These calculated values have been blurred a little, so none is exact.

When Si on Hf's site next to interstitial O in monoclinic HfO2 (P21/c) is treated with approximate HSE06, the E_b (> 0 is attractive) for neutral pair from neutral constituents is 1.07 eV.
Modelling the Al–vacancy complex (Al_Hf–V_O) in ferroelectric orthorhombic HfO2 with approximate r2SCAN, one finds that the transition level ε(−/3−) measured from the VBM is 4.67 eV.
Using approximate r2SCAN, we find that the dopant energy on the Al sublattice deep inside Al0.5Ga0.5As, relative to the primary interface site for silicon substituted for aluminum or gallium at the interface between Al0.5Ga0.5As and the GaAs(001) substrate (1.56×10¹⁴ per cm²) is about 0.03 eV.
Estimated transition level ε(0/−) measured from the VBM for a substitutional N impurity (N_Si) in Si (approximate r2SCAN): 0.39 eV.
If you need the barrier height for holes going from Ge to Si for the Ge-on-Si(001) heterointerface, approximate HSE06 gives about 0.89 eV.
The predicted barrier height for holes going from the first layer to the second layer for the junction between GaAs0.3125P0.5625Sb0.125 and ZnSe (substrate: Ge(110)), using approximate HSE06 with spin–orbit coupling, is 0.9 eV.
The approximate r²SCAN+rVV10 with HSE06 band edges functional places the electron injection barrier for Ru(0001) on MgO(110) at about 3.54 eV.
The segregation energy normalized by the number of defects that approximate r²SCAN (VASP, on a learned potential's structure, coarse mesh) assigns to a Σ19(331) grain boundary in Rh with Si in hole 2 and B in hole 3 and B for its roomy atom and Si for its tight atom, in a 2-fold cell is -0.5 eV.
Note on the C–F complex (C_O–F_O) in m-O2Zr (remark: the host may rearrange around C_O(+4)): E_b (> 0 is attractive) for C_O^{4+} + F_O^{+} → (C_O-F_O)^{5+} with approximate PBE0 is -0.2 eV.
For the Ge/Si(001) heterojunction with Al on an interfacial Ge or Si site (1.69×10¹⁴ per cm²), approximate r2SCAN gives the dopant energy on the Si lattice site in the second Si atomic layer from the interface, relative to the primary interface site as 0.5 eV.
As for LaOBr on ZrNCl (remark: this method failed a lab check: barrier for holes), the barrier height for holes going from the bottom layer to the top layer with approximate r²SCAN+rVV10 with HSE06 band edges comes out at about 0.5 eV.
The approximate r2SCAN functional places the bulk-to-interface segregation energy ΔE_seg (In0.5Al0.5As bulk reference) for B substituting for Al, Ga or In at the In0.5Al0.5As/In0.5Ga0.5As(001) interface (0.72×10¹⁴ per cm²) at about -0.15 eV.
For reference, the approximate HSE06 transition level ε(0/2−) measured from the VBM for the vacancy–vacancy complex (V_Hf–V_O) in zircon-type HfO4Si is about 1.46 eV.
We report the approximate r2SCAN segregation energy from bulk Ge for magnesium replacing germanium or silicon at the interface of Si0.5Ge0.5 grown on (001)-oriented germanium (0.78×10¹⁴ per cm²) (remark: the alloy is an ordered stand-in) as -0.05 eV.
